# Predictions of a model fitted to DFT (not calculations)

Task: estimate the ML-r²SCAN result for AgAl$_5$Se$_8$ (space group #198).
Answer: incompressibility 51.5 GPa